orthorhombic Mo2C(101) deposited on monoclinic Sc2Si2O7(010) was studied in ML-r2SCAN+rVV10 with HSE06 band edges (remark: this method failed a lab check), where its n-type Schottky barrier equals 1.96 eV.
Within ML-r2SCAN+rVV10, amorphous Zn–Hf–La–O–N (37.7 at.% Zn, 7.6 at.% Hf, 5.6 at.% La, 24.5 at.% O and 24.5 at.% N) (remark: a learned potential made the glass) is found to have an E of 100 GPa.
Within ML-r2SCAN, La3Sm3Al2Co2S14 (space group P21/c) is found to have a hole mass of 5.0 m0.
As replacing Si in monoclinic KUSiO5(OH) (space group No. 4) was studied in ML-HSE06 (remark: further charges may be stable), where its (0/-1) acceptor level above the valence band equals 3.58 eV.
Within ML-r2SCAN, the neutral Sr vacancy in orthorhombic Y2Sr2S5 (space group No. 62) (Sr-rich) is found to have an E_f of 7.07 eV.
The neutral O vacancy in triclinic C5Sb6O25 (space group No. 1) (O-rich) was studied in ML-r2SCAN, where its E_f equals 1.77 eV.
Within ML-r2SCAN, monoclinic Ba2IrNbO6 (space group No. 14) is found to have an estimated bandgap of 1.49 eV.
NbNi3P2 (space group Pm) was studied in ML-r2SCAN, where its ħω_p equals 2.21 eV.
amorphous SiB:H (72 at.% Si, 18 at.% B and 10 at.% H, 2.272 g/cc) was studied in ML-r2SCAN+rVV10 (remark: a learned potential made the glass), where its E equals 115 GPa.
I4/mmm Y2BiO2(001) on Immm Sr2PdO3(001) was studied in ML-r2SCAN+rVV10 with HSE06 band edges (remark: this method failed a lab check), where its n-type Schottky barrier equals 0.46 eV.
triclinic C16H10F10FrBaO (space group No. 2) was studied in ML-r2SCAN+rVV10, where its estimated bandgap equals 3.39 eV.
Within ML-HSE06+SOC, the interface of In0.5625Ga0.4375As0.0625Sb0.9375 with In0.5Al0.5As0.3125Sb0.6875 grown on InAs(110) (remark: this method failed a lab check) is found to have a conduction band offset ΔEc (positive if lower in In0.5625Ga0.4375As0.0625Sb0.9375) of 0.25 eV.
Within an ML model of a learned potential, amorphous Si–La–Y–O–N (17.9 at.% Si, 18.3 at.% La, 2.7 at.% Y, 48.2 at.% O and 12.8 at.% N) is found to have a density ρ of 4.84 g/cm3.
Within ML-r2SCAN with HSE06 band edges, the AlN(10-10)/AuZn interface (remark: this method failed a lab check) is found to have an n-type Schottky barrier of 2.93 eV.
amorphous B56Mg18Sn14W12 oxide was studied in ML-r2SCAN+rVV10 (remark: a learned potential made the glass), where its density ρ equals 3.80 g/cm3.
Within ML-HSE06+SOC, the interface of HgxMg1−xS (x = 0.6875) with In0.0625Al0.1875Ga0.75As grown on GaAs(001) (remark: this method failed a lab check) is found to have a valence band offset ΔEv (positive if lower in In0.0625Al0.1875Ga0.75As) of -0.87 eV.